Calculated results with some random noise added

m-HfO2, C on O's site next to Ca on Hf's site by approximate HSE06 → energy released by the reaction C_O(-2) + Ca_Hf(-2) → C_O–Ca_Hf(-4) -1.57 eV
wurtzite GaN, nearest-neighbor pair of a missing Ga atom and C at a Ga site by approximate HSE06 → stabilization energy of the pair in C_Ga(+1) + v_Ga(+1) → C_Ga–v_Ga(+2) 1.25 eV